| Crystal | Theory | Schottky barrier height for electrons [eV] |
|---|---|---|
| Sc(0001)/HfGeO4(112) | ML-r²SCAN+rVV10 with HSE06 band edges | 1.7 |
| Cd(0001) on KBr(110) (rock salt structure) | ML-r²SCAN+rVV10 with HSE06 band edges | 2.3 |
| Pt(001)/CaF2(111) | ML-r²SCAN+rVV10 with HSE06 band edges | 4.9 |
| Cd(0001)/YTaO4(010) | ML-r²SCAN+rVV10 with HSE06 band edges | 1.0 |
| Cd(0001)/baddeleyite-structured HfO2(001) | ML-r²SCAN+rVV10 with HSE06 band edges | 1.3 |
| Ir(111)/corundum-structured Ga2O3(01−12) | ML-r²SCAN+rVV10 with HSE06 band edges | 1.7 |
| Ir(111) on KCl(001) (rock salt structure) | ML-r²SCAN+rVV10 with HSE06 band edges | 3.6 |
| Cu3Au(111)/LiGaO2(100) | ML-r²SCAN+rVV10 with HSE06 band edges | 2.0 |